Estimated by a model fitted to DFT

crystal; functional; remark; ideal work of separation (W_sep) [J/m^2]
PtSb (10-10) [P63/mmc] on a RbHoO2 (10-11) [R-3m] substrate; ML-predicted r2SCAN+rVV10; this method failed a lab check: work of separation; 0.63